These calculated values have been blurred a little, so none is exact.

In approximate DFT (r2SCAN), the upper bound for the barrier height of long-range 3-D migration associated with Pt_{i} migration in zircon-type hafnium(IV) silicate (I4_1/amd, No. 141, q=0) is 2.7 eV.
The approximate DFT (r2SCAN) prediction for the upper bound for the barrier height of long-range 3-D migration of diffusion of the As_{N}-Vac_{N} complex in orthorhombic disilicon dinitride oxide (Cmc2_1, No. 36, q=+1) (remark: The program warned of excitonic_instability at the lowest form or on the highest hop, so an electronic state may not be the lowest; At the highest saddle the closed shell isn't the lowest electronic state) is 6.40 eV.
For P migration by the interstitial mechanism in Ga2O3 (C2/m, β-phase, charge +3), the approximate DFT (r2SCAN) upper bound for the barrier height of long-range 3-D migration is about 3.0 eV.
With approximate DFT (r2SCAN), the upper bound for the barrier height of long-range 3-D migration for Ga_{i} migration in wurtzite beryllium monoxide (P6_3mc, No. 186, q=+3) is about 3.13 eV.
We report the approximate DFT (r2SCAN) upper bound for the barrier height of long-range 3-D migration for diffusion of the Sc_{Ga}-Vac_{Ga} complex in wurtzite gallium mononitride (P6_3mc, No. 186, q=-3) as 2.47 eV.
The value we adopt for the approximate DFT (r2SCAN) (0 1 0) in-plane migration barrier (upper bound) of Mo migration by the interstitial mechanism in HfO2 (Pca21, polar orthorhombic, charge +2) (remark: If the spin changes on the way, to 2 unpaired electrons, the barrier in r2SCAN could be as low as 2.79 eV; If the spin changes on the way, to 2 unpaired electrons, the barrier in HSE06 could be as low as 2.98 eV) is 3.2 eV.
The approximate DFT (r2SCAN) data give the upper bound for the barrier height of long-range 3-D migration for B migration by the interstitial mechanism in HfSiO4 (I41/amd, zircon-type, charge -1) as 1.04 eV.
Checked the approximate DFT (r2SCAN) (0 1 0) in-plane migration barrier (upper bound) for Cr migration by the interstitial mechanism in HfZrO4 (Pc, ordered ferroelectric, charge 0, unpaired electrons: 2) (remark: If the spin changes on the way, to 4 unpaired electrons, the barrier in r2SCAN could be as low as 1.94 eV; If the spin changes on the way, to 4 unpaired electrons, the barrier in HSE06 could be as low as 1.79 eV) and got 2.5 eV.
In approximate DFT (r2SCAN), the (2 0 -1) in-plane migration barrier (upper bound) associated with Mn_{i} migration in θ-aluminum(III) oxide (C2/m, No. 12, q=0, unpaired electrons: 3) is about 2.03 eV.
Note on Hf_{i} migration in β-gallium sesquioxide (C2/m, No. 12, q=+4) (remark: In r2SCAN a form with the displaced host atom further from the guest, or the host further rearranged, lies up to 0.4 eV below the lowest compact form): upper bound for the barrier height of long-range 3-D migration with approximate DFT (r2SCAN) is 2.0 eV.
[approximate DFT (r2SCAN)] The upper bound for the barrier height of long-range 3-D migration for H_{i} migration in rutile titanium(IV) oxide (P4_2/mnm, No. 136, q=+1) (remark: The test that the top is a first-order saddle didn't settle) is about 0.9 eV.
We consider As_{i} migration in zircon-type ZrSiO4 (I4_1/amd, No. 141, q=-1), for which the approximate DFT (r2SCAN) upper bound for the barrier height of long-range 3-D migration is about 1.54 eV.
For diffusion of the Sc_{Hf}-Vac_{Hf} complex in monoclinic hafnium(IV) oxide (P2_1/c, No. 14, q=-5) (remark: The guest and the vacancy have formal charges of one sign, so they may repel, and be kept together only by the definition), approximate DFT (r2SCAN) gives the upper bound for the barrier height of long-range 3-D migration as 4.08 eV.
In the approximate DFT (r2SCAN) description of Na migration by the interstitial mechanism in HfZrO4 (Pc, ordered ferroelectric, charge +1), the upper bound for the barrier height of long-range 3-D migration is 2.5 eV.
